Output of a DFT surrogate for materials that may not exist (not simulated directly).

When V_{O} migration in orthorhombic yttrium nickelate (path: the easiest) is calculated with ML-r²SCAN+U on a learned potential's paths, the activation barrier for hopping is 0.86 eV.
We ran ML-r²SCAN on a learned potential's paths on V_{Zn} migration in W-Zn compound W31Zn in #225 (path: the easiest) and found that its activation barrier for hopping is 2.12 eV.